Estimated by a model fitted to DFT

Calculations on Pd₃S(001) (Cmcm) on a MgB₂(101̄1) (P6/mmm) substrate with ML-estimated r2SCAN+rVV10 yield a separation work of 2.64 J/m². Calculations on Co(110) (Fm3̄m) on a Nb₃B₄(001) (Immm) substrate with ML-estimated r2SCAN+rVV10 yield a separation work of 4.13 J/m². Calculations on Ni₃Si(111) (Pm3̄m) on a LiCoO₂(0001) (R3̄m) substrate with ML-estimated r2SCAN+rVV10 (remark: this method failed a lab check: work of separation) yield a separation work of 0.95 J/m². With ML-estimated r2SCAN+rVV10, we obtain for RuAl(100) (Pm3̄m) on a PbSe(110) (Fm3̄m) substrate (remark: this method failed a lab check: work of separation) a separation work of 2.56 J/m².